Surrogate-model predictions

According to ML-predicted r2SCAN+rVV10, the In(101)/FeSi-structured CoSi(110) interface (remark: this method has passed no lab check, and failed one on pairs that react) has an interfacial cleavage energy of 1.6 J m⁻².

At the ML-predicted r2SCAN+rVV10 level, a rhombohedral Ti5Al2C3(0001)/cubic BN(111)A junction (remark: this method failed a lab check: work of separation) shows a work of separation (WoS) of 4.5 J m⁻².

According to ML-predicted r2SCAN+rVV10, a cubic MgAg(100)/cubic ScAl3(110) junction has a work of separation (WoS) of 2.12 J m⁻².

According to ML-predicted r2SCAN+rVV10, an orthorhombic PtGe(001)/tetragonal MgF2(100) junction (remark: this method failed a lab check: work of separation) has a work of separation (WoS) of 0.25 J m⁻².

According to ML-predicted r2SCAN+rVV10, an orthorhombic BiVO4(010)/tetragonal NiSi3P4(102) junction has a work of separation (WoS) of 0.78 J m⁻².

According to ML-predicted r2SCAN+rVV10, P-3m1 Ni2In3(0001) on Pm-3m LaZn(110) has a work of separation (WoS) of 2.21 J m⁻².

At the ML-predicted r2SCAN+rVV10 level, a hexagonal CuAlO2(11-20)/monoclinic HfZrO4(10-2) [ferroelectric hafnia (210)] junction shows a work of separation (WoS) of 2.05 J m⁻².

According to ML-predicted r2SCAN+rVV10, the Li(110)/MnP-structured PtSi(011) interface (remark: this method has passed no lab check, and failed one on pairs that react) has an interfacial cleavage energy of 2.46 J m⁻².

At the ML-predicted r2SCAN+rVV10 level, P63/mmc Sm(0001) on Pnma NiSi(111) shows a work of separation (WoS) of 3.43 J m⁻².

At the ML-predicted r2SCAN+rVV10 level, a NaCl-type ThGe(100)/cubic Xe(111) junction (remark: this method failed a lab check: work of separation) shows a work of separation (WoS) of 0.16 J m⁻².

At the ML-predicted r2SCAN+rVV10 level, a trirutile MgTa2O6(101)/rhombohedral AlF3(01-12) junction shows a work of separation (WoS) of 1.23 J m⁻².

At the ML-predicted r2SCAN+rVV10 level, a tetragonal CdZnTe2(100) [zincblende (110)]/orthorhombic Ba5Sb4(201) junction shows a work of separation (WoS) of 0.92 J m⁻².